Estimates from a network trained on simulations for materials that may not exist (not calculations):

ML-r2SCAN+rVV10 run on monoclinic HgCdO2(11-1) with a cubic platinum(110) overlayer (remark: this method failed a lab check) finished: work of separation W_sep = 1.73 J m⁻²